Approximate values from a learned model for possibly hypothetical materials (not first-principles results)

1. strontium(111) bonded to Zr-terminated strontium zirconate (101): ML-r²SCAN+rVV10 (remark: this method failed a lab check) work of separation 1.2 J/m2
2. dicalcium silicide (001) [Pnma] on a bismuth telluride (0001) [R3̄m] substrate: ML-r²SCAN+rVV10 with HSE06 band edges barrier height for holes going from the film to the substrate 0.9 eV